{"formula": "monoclinic V4Ti2Ge3N3", "sg": "C2/c", "xc": "ML-r²SCAN", "N(EF) [per eV per atom]": 0.546}
{"formula": "rhombohedral Pt7Mo2Ni16TiN2", "sg": "R-3", "xc": "ML-r²SCAN", "N(EF) [per eV per atom]": 0.73}
{"formula": "monoclinic Zn2Y5", "sg": "C2/c", "xc": "ML-r²SCAN", "N(EF) [per eV per atom]": 0.68}
{"formula": "monoclinic AmTiS3", "sg": "P2_1/m", "xc": "ML-r²SCAN", "N(EF) [per eV per atom]": 0.466}
{"formula": "Ti2Hg2Zn", "sg": "I4/mmm", "xc": "ML-r²SCAN", "N(EF) [per eV per atom]": 0.537}
{"formula": "tetragonal IrMg", "sg": "P4/mmm", "xc": "ML-r²SCAN", "N(EF) [per eV per atom]": 0.476}
{"formula": "Li2CaSi", "sg": "Pmmn", "xc": "ML-r2SCAN+rVV10", "N(EF) [per eV per atom]": 0.0437}
{"formula": "monoclinic Sc12Zr6Y3La2Ca4", "sg": "P2_1/m", "xc": "ML-r²SCAN", "N(EF) [per eV per atom]": 0.99}